Values estimated by a neural network for real and hypothetical materials

We ran ML-r2SCAN on Hf$_2$Ta$_2$FePd$_5$Pt$_{10}$(11$\bar{2}$0) surface (#166) and found that its E$_{surf}$ is 2.09 J/m^2.